Neural-network predictions for real and hypothetical materials (not simulated directly).

SrCrMoO6 (space group #149)
functional: ML-r²SCAN
volume: 13 Å³/atom

LaHg2 (space group #191)
functional: ML-rev-vdW-DF2
volume: 26 Å³/atom

KPd2Te3 (space group #166)
functional: ML-r2SCAN+rVV10
volume: 30 Å³/atom

TlHf2N3 (space group #164)
functional: ML-r²SCAN
volume: 14 Å³/atom

TiNbSe (space group #129)
functional: ML-GGA-PBEsol
volume: 18 Å³/atom

TmW6Se8 (space group P1)
functional: ML-GGA-PBEsol
volume: 20 Å³/atom

Zr2AuZn2 (space group #127)
functional: ML-r²SCAN
volume: 18 Å³/atom

Ga2SbAs (space group #19)
functional: ML-r2SCAN+rVV10
volume: 25 Å³/atom